These calculated values have been blurred a little, so none is exact

zinc-blende InP (space group F-43m), nearest-neighbour configuration of P on the In sublattice and C occupying one P site
functional: approximate HSE06
binding energy (positive if they attract) (C_P(-1) + P_In(+2) → C_P–P_In(+1)): 0.7 eV

HfO2 (space group Pca21), nearest-neighbour pair of Y substituting for Hf and the Y_Hf substitutional defect
functional: approximate HSE06
remark: the host may rearrange around Y_Hf–Y_Hf(+1); the host may rearrange around Y_Hf(+1)
fixed-charge binding energy for Y_Hf(0) + Y_Hf(+1) → Y_Hf–Y_Hf(+1): 0.68 eV

cubic GaAs, single Cu atom replacing Ga with an interstitial H atom as its nearest neighbour
functional: approximate HSE06
0/-1 thermodynamic level (from VBM): 0.27 eV

CaF2 (space group Fm-3m), Si interstitial, q = +4, fluorite-type
functional: approximate r2SCAN
remark: 8 of the search's elastic bands or relaxations gave no result, which could hide a lower path; r2SCAN's barrier changed by -0.53 eV from the smaller supercell to the larger, so it may not be converged in the cell's size; Not every hop of the path was converged in the final supercell; The lowest form's or the saddle's largest moves, in the smaller cell and then in HSE06, add up to over 0.8 Å, so HSE06's value is less sure
kinetic barrier to long-range diffusion (in all three dimensions): 2.16 eV

In2O3, vacancy-assisted F on O sites (with V_O) with charge +1, bixbyite
functional: approximate HSE06
remark: r2SCAN's barrier changed by -0.48 eV from the smaller supercell to the larger, so it may not be converged in the cell's size; The final single points moved r2SCAN's barrier by +0.17 eV, so it depends on the k-points, or on which electronic state a run finds; At the lowest form or the saddle a carrier is only weakly bound, and spreads over much of the supercell
migration barrier (in all three dimensions): 1.73 eV

4H-SiC, P occupying one C site and a single C vacancy on neighbouring sites
functional: approximate HSE06
transition level above valence band (+1/-1): 2.35 eV

alpha-Al2O3 (space group R-3c), V_O-H_i complex
functional: approximate HSE06
remark: the atom fills the vacancy
+1/-1 thermodynamic level (from VBM): 6.11 eV

diamond cubic Si (space group Fd-3m), Ag_Si substitution paired with a H interstitial
functional: approximate HSE06
+1/0 level relative to the VBM: 0.5 eV

HfZrO4 (space group Pc), Y on Hf's site next to Y on Hf's site, an ordered alloy
functional: approximate HSE06
binding energy of the neutral pair: -0.26 eV

wurtzite AlN, Be substituting for Al paired with a missing N atom
functional: approximate HSE06
reaction energy gain for Be_Al(0) + v_N(+2) → Be_Al–v_N(+2): 2.76 eV

α-quartz SiO2 (space group P3221), V_O-V_Si pair
functional: approximate HSE06
remark: a lower state of v_O–v_Si(+2) may be missing; v_O–v_Si(+2) may not be converged
transition level above valence band (+2/0): 1.52 eV

β-Ga2O3, nearest-neighbor pair of Zn on the Ga site and a Cl_O substitution
functional: approximate HSE06
ε(+1/0) − E_V: 0.36 eV

cubic Sc2O3 (space group Ia-3), N replacing an O atom beside an Al_Sc substitution
functional: approximate HSE06
0/-1 ionization level above the VBM: 2.38 eV

bixbyite Y2O3, first-neighbour pair formed by a single O vacancy and an empty O lattice site
functional: approximate HSE06
binding energy of the neutral pair: 0.24 eV

GeO2 (space group P42/mnm), Ta on the Ge site paired with a Ge vacancy in charge state -3, rutile
functional: approximate HSE06
kinetic barrier to long-range diffusion (along [0 0 1]): 4.08 eV

ZrO2, Mn interstitial carrying total charge +3, monoclinic, unpaired electrons: 4
functional: approximate r2SCAN
hopping barrier for long-range diffusion (along [1 0 1]): 2.98 eV